formula & symmetry & system & theory & remark & result \\
\hline
Nb$_2$MoBC$_2$ & No. 63 & - & ML-r2SCAN & without LO-TO splitting & top zone-centre optical mode 748 cm-1 \\
orthorhombic copper germanide (001) deposited on hexagonal lithium phosphide (0001), coincidence cell 2 & - & - & ML-r2SCAN+rVV10 & this method failed a lab check & separation work 0.99 J m-2 \\
lithium diselenide & No. 2 & Li-on-Se antisite defect & ML-r2SCAN with HSE06 band edges & further charges may be stable & acceptor ionization energy (-1/0) 1.18 eV \\
amorphous germanium-selenium-sulfur (3 at.% Ge, 6 at.% Se and 91 at.% S) & - & - & ML-r2SCAN & a learned potential made the glass & DC dielectric constant 4.76 \\
GaNi$_2$Se$_2$ & No. 139 & - & ML-r2SCAN & - & K$_0$ 50.5 GPa \\
Pt$_{15}$Sc$_{16}$RhO$_{56}$ & No. 166 & - & ML-r2SCAN & - & K$_0$ 213 GPa \\
RbGdTe2O8 & C2/c & - & ML-r2SCAN and HSE06 & - & electronic part of the relative permittivity (ε$_{el}$) 3.36 \\
Lu$_2$Ga$_6$Sn$_7$O$_{19}$ & No. 119 & (100)-oriented surface & ML-r2SCAN+rVV10 & - & specific surface energy 0.93 J m-2 \\
two-layer LiAuCl$_4$ & - & - & ML-r2SCAN+rVV10 & this method failed a lab check & interfacial work of separation 0.213 J m-2 \\
amorphous Al$_{22.4}$Si$_{11.2}$Sr$_{6.4}$O$_{55.2}$N$_{4.8}$ & - & - & an ML model of a learned potential & - & density 3.04 g/cc \\
CdBiSb & No. 12 & (010)-oriented surface & ML-r2SCAN+rVV10 & - & work function Φ 4.20 eV \\
AgCuCaSiS4 & I-4 & (110) surface & ML-RPBE & - & RPBE-calculated adsorption energy E$_{ads}$ for COOH 0.05 eV \\
gallium antimonate & No. 109 & - & ML-r2SCAN+U, with HSE06's ε∞ & - & static ε$_r$ 11.7 \\
RaTeO$_3$ & No. 11 & - & ML-r2SCANh & without LO-TO splitting & top zone-centre optical mode 766 cm-1 \\
YAg$_6$Sb$_3$Se$_3$S$_6$ & No. 147 & - & ML-r2SCAN & - & static ε$_r$ 26.7 \\
amorphous Al$_{26.3}$B$_9$Ge$_{3.9}$O$_{60.8}$ & - & - & ML-r2SCAN+rVV10 & a learned potential made the glass & density 3.14 g/cc \\
Zn32S31 & P-43m & - & ML-r2SCAN+rVV10 & - & effective mass of holes 1.07 m₀ \\
film of crystalline Ti$_3$CrN$_4$ on hafnium silicate, with 7 interfacial O atoms per nm² & - & - & ML-r2SCAN & a learned potential made the glass; this method failed a lab check & EWF 5.86 eV \\
strontium trisulfide & No. 113 & P at the S position, in the growth that favours it most & ML-r2SCAN with HSE06 band edges & further charges may be stable & E$_{form}$ (E$_F$ at midgap) 1.83 eV \\
tungsten mononitride/zinc oxide (0001) metal-semiconductor junction & - & - & ML-r2SCAN with HSE06 band edges & this method failed a lab check & n-type barrier height -0.57 eV \\
Cu$_6$Bi$_3$H$_6$N$_3$F$_4$ & No. 15 & (112)-oriented surface & ML-r2SCAN+rVV10 & - & specific surface energy 0.44 J m-2 \\
Ag & Fm-3m & dilute Al solute & ML-r2SCAN & - & solution energy relative to the elemental solute -0.16 eV \\
Gd$_3$Si$_5$/H-terminated diamond (110) metal-semiconductor junction & - & - & ML-r2SCAN & - & interface energy E$_{int}$ 0.38 J m-2 \\
orthorhombic Ti$_3$B$_4$ (001) deposited on tetragonal hafnium oxide (001) & - & - & ML-r2SCAN+rVV10 & this method failed a lab check & separation work 2.33 J m-2 \\
amorphous Si$_{16.7}$Sr$_{15.1}$Al$_{6.7}$Y$_{1.2}$O$_{60.3}$ & - & - & an ML model of a learned potential & - & density 3.41 g/cc \\
MgGaAlTe$_2$O$_2$ & No. 1 & - & ML-r2SCAN and r2SCAN+rVV10 & - & electronic part of the relative permittivity (ε$_{el}$) 5.78 \\
strontium fluoride & No. 60 & - & ML-r2SCAN & - & static ε$_r$ 7.2 \\
amorphous germanium-selenium-sulfur (28 at.% Ge, 56 at.% Se and 16 at.% S) & - & - & ML-r2SCAN+rVV10 & a learned potential made the glass & elastic modulus 13.5 GPa \\
Li dissolved in Ag at 450 K & - & - & ML-r2SCAN & - & free energy change per solute atom on segregation from the bulk to grain boundaries -0.09 eV \\
amorphous Ta$_{17.4}$Si$_{11.5}$Ca$_{2.2}$O$_{68.8}$ & - & - & ML-r2SCAN+rVV10 & a learned potential made the glass & density 5.42 g/cc \\
TlSbO$_3$ & No. 182 & Ta interstitial defect & an ML model of the study of a defect (r2SCAN, against HSE06's band edges) & further charges may be stable & defect formation energy (DFE) with E$_F$ at the center of the band gap, under defect-favoring growth conditions 4.91 eV \\
LaSc0.75Y0.25O3/LaLuO3 on Ba0.5Ca0.5Hf0.75Ge0.25O3(001) & - & - & an ML model of a dielectric-dependent hybrid with spin–orbit coupling & this method failed a lab check & CBM of the second layer relative to the first layer 0.55 eV \\